Estimates, from a fitted model

# ML-estimated Debye temperature θ_D [K]; ML-estimated volume per atom [Å³]; ML-estimated compression modulus [GPa]; ML-estimated enthalpy of formation ΔH_f [eV atom⁻¹]; ML-estimated total thermal conductivity [W m⁻¹ K⁻¹]
La7Mn2Te2 is 152 31.2 40.9 -0.66 0.92
Sn8Co17Cr17Cu8Fe17Ni33 is 395 12.21 171 -0.09 11.9
LaIn4Ge2Rh is 228 22.6 82 -0.53 14.9
Sb0.11O0.89 is 245 15.31 15.0 -0.20 3.10
Ti0.93Hf0.07 is 360 17.94 104 -0.03 16.6
K9Tl3MoF24 is 218 16.37 27.2 -2.66 0.97
Hf0.87Nb0.13 is 195 21.9 102 -0.02 17.2
B2Pt (Pmmn) is 398 9.61 261 -0.08 36.9